Estimated by a model fitted to DFT

ML-estimated r²SCAN+rVV10 predicts that a hexagonal YGa2 (11-20)/cubic HoTe (100) junction has an interface separation energy of 1.39 J m-2.
ML-estimated r²SCAN+rVV10 predicts that P63/mmc Ta2AlC(0001) on Fm-3m NbN(100) has an interface separation energy of 3.4 J m-2.
ML-estimated r²SCAN+rVV10 predicts that a tetragonal Sr4As2O (001)/trigonal CdAs2O6 (10-12) junction has an interface separation energy of 2.07 J m-2.
ML-estimated r²SCAN+rVV10 gives Fm-3m ScS(100) on Fd-3m Ca2Ta2O7(100) (remark: this method failed a lab check: work of separation) an interface separation energy of 0.68 J m-2.
ML-estimated r²SCAN+rVV10 gives a tetragonal MoO2 (101)/rhombohedral CaMgC2O6 (10-11) junction (remark: this method failed a lab check: work of separation) an interface separation energy of 1.09 J m-2.
ML-estimated r²SCAN+rVV10 predicts that a β′-TaRu (111)/trigonal Ti6O (0001) junction has an interface separation energy of 5.05 J m-2.
ML-estimated r²SCAN+rVV10 predicts that P63/mmc PtSn(10-11) on Fm-3m Co2MnSn(100) has an interface separation energy of 3.68 J m-2.
ML-estimated r²SCAN+rVV10 gives Sn (100)/BaWO4 (101) (scheelite structure) (remark: this method failed a lab check: a work of adhesion's change between two substrates) a work of interfacial separation per unit area of 0.44 J m-2.
ML-estimated r²SCAN+rVV10 gives a tetragonal Mo3B2 (100)/TaN (10-10) [P-62m] junction an interface separation energy of 4.49 J m-2.
ML-estimated r²SCAN+rVV10 predicts that C2/m Ni3Sn4(001) on Ibam SiSe2(110) (remark: this method failed a lab check: work of separation) has an interface separation energy of 0.41 J m-2.
ML-estimated r²SCAN+rVV10 gives an orthorhombic Nb3B4 (001)/orthorhombic MoP2 (021) junction an interface separation energy of 3.75 J m-2.
ML-estimated r²SCAN+rVV10 predicts that an orthorhombic Pd2B (101)/hexagonal WC (11-20) junction has an interface separation energy of 4.28 J m-2.
ML-estimated r²SCAN+rVV10 gives a cubic TaIr3 (111)/cubic SrF2 (111) junction (remark: this method failed a lab check: work of separation) an interface separation energy of 0.73 J m-2.
ML-estimated r²SCAN+rVV10 predicts that Ca (111)/YOF (0001) (rhombohedral oxyfluoride structure) (remark: this method failed a lab check: a work of adhesion's change between two substrates) has a work of interfacial separation per unit area of 0.54 J m-2.
ML-estimated r²SCAN+rVV10 predicts that a cubic Sc3InN (111)/rhombohedral CrBr3 (0001) junction (remark: this method failed a lab check: work of separation) has an interface separation energy of 1.44 J m-2.
ML-estimated r²SCAN+rVV10 gives Na (110)/CaO (001) (rock salt structure) (remark: this method failed a lab check: a work of adhesion's change between two substrates) a work of interfacial separation per unit area of 0.29 J m-2.
ML-estimated r²SCAN+rVV10 predicts that F-43m AlSb(110) on I-42d AgInSe2(101) has an interface separation energy of 0.8 J m-2.
ML-estimated r²SCAN+rVV10 gives R-3m Pt2Te3(0001) on Fm-3m Na2S(111) (remark: this method failed a lab check: work of separation) an interface separation energy of 0.26 J m-2.
ML-estimated r²SCAN+rVV10 gives TiN (001)/LaGaO3 (010) (orthorhombic perovskite structure) (remark: this method failed a lab check: a work of adhesion's change between two substrates) a work of interfacial separation per unit area of 2.96 J m-2.
ML-estimated r²SCAN+rVV10 gives a hexagonal Dy (10-10)/hexagonal Si3N4 (10-10) junction (remark: this method failed a lab check: work of separation) an interface separation energy of 3.57 J m-2.
ML-estimated r²SCAN+rVV10 predicts that Pm-3m TiRu(100) on Fd-3m LaRu2(110) has an interface separation energy of 4.69 J m-2.
ML-estimated r²SCAN+rVV10 predicts that I4/mmm VNi3(001) on P41212 SiO2(001) (remark: this method failed a lab check: work of separation) has an interface separation energy of 3.37 J m-2.
ML-estimated r²SCAN+rVV10 predicts that a hexagonal Sm (0001)/hexagonal Sr (0001) junction has an interface separation energy of 1.3 J m-2.
ML-estimated r²SCAN+rVV10 gives Cr (110)/TiSi (110) (FeB structure) (remark: this method has passed no lab check, and failed one on pairs that react) a work of interfacial separation per unit area of 3.57 J m-2.